Properties predicted by machine learning for real and hypothetical materials (not calculations)

Ge3Te5 (space group P-3m1), (10-14) facet / ML-r²SCAN / surface energy γ 0.17 J/m²
Mg2ZrPt3 (space group P4/mmm) / ML-r²SCAN / formation energy per atom -0.95 eV per atom
Ca2S3 (space group C2/m) / ML-r2SCAN+rVV10 (remark: without LO-TO splitting) / ω_max(Γ) 399 cm⁻¹
Sc3Ag2Al4 (space group C2/m) / ML-r²SCAN / formation energy per atom -0.43 eV per atom
Cu4Ti3O8 (space group R-3m) / ML-r2SCAN+U / hole effective mass m_p* 4.4 m_e
Sr2Gd6Ti5O20 (space group P21/m) / ML-HSE06, on the structure from r2SCAN / optical dielectric constant 4.89
Hf2Bi2N (space group R-3m) / ML-r²SCAN / bulk modulus K 46.4 GPa
C2H6N4O4AsK (space group Fdd2), at 300 K / ML-r2SCAN+rVV10 / isotopically pure lattice thermal conductivity 1.15 W m-1 K-1
Ir2In3 (space group P-3m1), (10-14) facet / ML-r²SCAN / r²SCAN adsorption energy of N 0.33 eV
Y2Hf3Sn2 (space group I4/mmm), (001) facet / ML-r²SCAN / surface energy γ 0.76 J/m²
Co on Ga2AsSb(001) / ML-r2SCAN with HSE06 band edges (remark: this method failed a lab check) / electron Schottky barrier 0.18 eV
Ta4BeGe (space group P4/mcc) / ML-r²SCAN / estimated bandgap 0.00 eV
Ta5NbIr4Rh2Al4Sb2 (space group Pmma) / ML-r²SCAN / estimated bandgap 0.00 eV
Na2PbO4 (space group Pbca) / ML-r2SCAN+U / estimated bandgap 1.48 eV
HfP2Se6 (space group P42/m), Vac_Hf center / ML-r2SCAN+rVV10 with HSE06 band edges (remark: further charges may be stable) / E(0/-1) - E_VBM 0.94 eV
Fe14O15 (space group P-1) / ML-r2SCAN+U (remark: without LO-TO splitting) / ω_max(Γ) 550 cm⁻¹
MgAl2S4 (space group P-3m1), (01-12) surface / ML-r2SCAN+rVV10 / IP 5.86 eV
ordered Hf0.5Ti0.5O (space group P4/mmm), Hf and Ti on each other's sites, charge: 0 / ML-r²SCAN / close anti-site pair energy 0.05 eV
LaGa2Bi (space group P4/mmm), (111) surface / ML-r2SCAN+rVV10 / work function 3.63 eV
KxAg1−xNbO3 (x = 0.5)/BaHfxSn1−xO3 (x = 0.25) interface, strained to SrSnO3 (001) / an ML model of a dielectric-dependent hybrid+SOC (remark: this method failed a lab check) / conduction band offset E_c(BaHf0.25Sn0.75O3) − E_c(K0.5Ag0.5NbO3) 1.41 eV
C13H12Br2N2Mg (space group Cc) / ML-r2SCAN+rVV10 / hole effective mass m_p* 7.2 m_e
Zn2SnO4 (dizinc stannate) (space group P4122), (001) facet, from the bulk band edges / ML-r²SCAN / IP 6.42 eV
amorphous B0.7Hf0.3O1.65 on 4H-SiC / ML-r2SCAN with hybrid band edges (remark: a learned potential made the glass; this method failed a lab check) / conduction band offset (B0.7Hf0.3O1.65 minus 4H-SiC) 2.13 eV
PbZrxGe1−xO3 (x = 0.25)/NaTaxSb1−xO3 (x = 0.5) interface, strained to SrTiO3 (001) / an ML model of a dielectric-dependent hybrid+SOC (remark: this method failed a lab check) / conduction band offset E_c(NaTa0.5Sb0.5O3) − E_c(PbZr0.25Ge0.75O3) 0.77 eV
full-Heusler Co2FeSi(111) contact on rhombohedral InF3(10-14) / ML-r2SCAN+rVV10 with HSE06 band edges (remark: this method failed a lab check) / electron Schottky barrier 1.04 eV
CuSnP4O12 (space group C2/c), neutral O vacancy, O-rich / ML-r2SCAN+U / formation enthalpy 3.56 eV
amorphous Ge0.1As0.44Se0.46 / ML-r2SCAN+rVV10 (remark: a learned potential made the glass) / Young's modulus 17.6 GPa
TlLaTe2 (space group R-3m), (10-14) surface, from the bulk band edges / ML-HSE06 / IP 4.26 eV
Sr3YMn2O8 (space group Amm2) / ML-r2SCAN+U / estimated bandgap 0.00 eV
CdMoTeS6 (space group P-421m) / ML-r²SCAN / ε_elec from r2SCAN 7.22
Nb4ErC5 (space group I4/m) / ML-r²SCAN / bulk modulus K 272 GPa
TiS2 contact to ML SnS / ML-r2SCAN+rVV10 / unrelaxed work of separation W_sep 0.40 J/m²